# Neural-network predictions (not simulated directly)

Calculations on Sr3AuN (space group Cmmm) with ML-r2SCAN+rVV10 yield an absorptive part of the interband relative permittivity at 0.75 eV of 17.6.
With ML-HSE06 with spin–orbit coupling, we obtain for Al0.125Ga0.875As0.875P0.125/Zn0.3125Cd0.6875S on GaP(001) an estimated Eg(second layer) of 2.30 eV.
Calculations on Zn8Ga3Co5Pt2 (space group I-4) with ML-r²SCAN yield a ρλ figure of merit along the worst transport axis of 34.9 ×10⁻¹⁶ Ω m².
With ML-r2SCAN+rVV10, we obtain for FeCo4Ga3 (space group R-3m) an absorptive part of the interband relative permittivity at 0.75 eV of 24.1.